Estimated by a model fitted to DFT

trigonal Ag2F (10-10)/tetragonal Ba2ZnN2 (001) junction by ML-predicted r2SCAN+rVV10 (remark: this method failed a lab check: work of separation) → work of separation 1.58 J/m2
hexagonal Co (10-10)/tetragonal AgYTe2 (100) junction by ML-predicted r2SCAN+rVV10 (remark: this method failed a lab check: work of separation) → work of separation 1.67 J/m2
tetragonal ThOTe (001)/tetragonal RbAgO (110) junction by ML-predicted r2SCAN+rVV10 → work of separation 0.31 J/m2
NaCl-type GdSb (100)/orthorhombic Si2CN4 (100) junction by ML-predicted r2SCAN+rVV10 (remark: this method failed a lab check: work of separation) → work of separation 1.39 J/m2
hexagonal close-packed Lu (0001)/orthorhombic PdGe (011) junction by ML-predicted r2SCAN+rVV10 → work of separation 3.69 J/m2
F-43m GaP(100) on P-3m1 Ho2O2Se(01-11) by ML-predicted r2SCAN+rVV10 → work of separation 0.8 J/m2
scheelite-type HfGeO4 (112) covered by Zn (0001) by ML-predicted r2SCAN+rVV10 (remark: this method failed a lab check: a work of adhesion's change between two substrates) → work of separation 1.08 J/m2
cubic LaSb (100)/NaCl-type LiI (100) junction by ML-predicted r2SCAN+rVV10 (remark: this method failed a lab check: work of separation) → work of separation 0.31 J/m2
tetragonal SnO2 (101)/cubic NbRuSb (110) junction by ML-predicted r2SCAN+rVV10 → work of separation 2.54 J/m2
body-centered cubic Li (110)/rhombohedral Zr3O (10-11) junction by ML-predicted r2SCAN+rVV10 → work of separation 1.72 J/m2
face-centered cubic Al (111)/cubic CeO2 (111) junction by ML-predicted r2SCAN+rVV10 (remark: this method failed a lab check: work of separation) → work of separation 1.72 J/m2
hexagonal V2AlC (10-10)/hexagonal NdGa2 (10-12) junction by ML-predicted r2SCAN+rVV10 → work of separation 2.14 J/m2